CuPdAgZn (space group F-43m, #216) by ML-DFT-r2SCAN => reflectance at the dip minimum 44.9 %
YTaZn2Au5 (space group Immm, #71) by ML-DFT-r2SCAN => Im ε_inter at ħω = 3 eV 11.9